A machine-learned model estimated all of the following values to approximate the stated functional; they are not calculations or measurements. Some random noise has been added.

For the bulk-to-interface transfer energy (dopant energy at the best interface site minus that in the semiconductor) for Cr at an interstitial site at the interface of Si (001) with an overlayer of Ga2O3 (remark: an idealized interface; a learned potential made the glass), the ML-DFT-r2SCAN value is about 0.2 eV.
If you need the Eb (neutral pair from neutral constituents, > 0 is attractive) for a defect pair of the N interstitial and the Pd interstitial (N_i–Pd_i) in 2H-tungsten diselenide, ML-DFT-HSE06 gives 1.2 eV.
For the relaxed adhesion energy (work per area to split the interface, minimized over which surface keeps the impurity) for Rh (111) deposited over C at 13.1 atoms per nm² on PdCoO2 (01-12) (remark: this method has passed no lab check, and failed one on pairs that react), the ML-r2SCAN+rVV10 value is about 1.7 J/m^2.
The ML-r2SCAN+rVV10 film-substrate work of separation (including relaxation, with the impurity remaining on the surface where it is more stable) for Nb (110) in contact with Zr-terminated CaZrO3 (010) across an interface containing S at a coverage of 1 ML (remark: this method failed a lab check: a work of adhesion's change between two substrates) is 0.7 J/m^2.
The ML-DFT-r2SCAN interfacial segregation energy for the Au interstitial at an interface site in the K/Si (111) stack (remark: an idealized interface) is -3.5 eV.
Result for Pt on In's site next to interstitial Mn in zinc-blende InP (F-43m), ML-DFT-HSE06 level, E_b (neutral pair from neutral constituents, isolated defects minus complex): 1.4 eV.
The value we adopt for the ML-DFT-HSE06 E_bind for neutral pair from neutral constituents (positive if bound) of P on O's site next to interstitial Cu in rutile TiO2 (P42/mnm) is 1.3 eV.
Density functional theory with ML-DFT-HSE06 puts the total neutral-cluster binding energy for a vacancy whose nearest neighbours include one S and three Ga in elemental silicon-I at about 6.52 eV.
Density functional theory with ML-DFT-HSE06 puts the sequential binding energy (energy with which the preformed neutral cluster holds one further neutral interstitial) for a complex of one vacancy and four C on adjoining lattice sites in diamond-cubic Ge (Fd-3m) with an extra H atom between lattice sites attached at about 3.8 eV.
System: Ta (110) in contact with LiYF4 (101) across an interface containing 4.4 S atoms per square nanometre (remark: this method failed a lab check: a work of adhesion's change between two substrates); functional: ML-r2SCAN+rVV10; relaxed work of separation (impurity left on the energetically preferred surface): 0.75 J/m^2.
Based on ML-DFT-HSE06, the E_b for neutral defects (positive means attraction) for the V_O–S_O center in rutile tin dioxide is estimated at 0.8 eV.
Applied to the Pd (111)-on-polar orthorhombic hafnia-type HfO2 (210) interface carrying F impurities at 1.3e15 cm⁻² (remark: this method failed a lab check: a work of adhesion's change between two substrates), ML-r2SCAN+rVV10 gives the separation energy per unit area (after relaxation, impurity kept on the side that minimizes the energy) as about 1.6 J/m^2.
The binding energy (energy released on pairing) for neutral pair from neutral constituents for a Fe<sub>Si</sub>-N<sub>i</sub> pair in beta-silicon nitride, according to ML-DFT-HSE06, is 2.8 eV.
For the Mo-vacancy pair (Mo$_\text{Ga}$–V$_\text{Ga}$) in zinc-blende GaP (#216), the ML-DFT-HSE06 association energy (positive = bound) for neutral pair from neutral constituents is 0.8 eV.
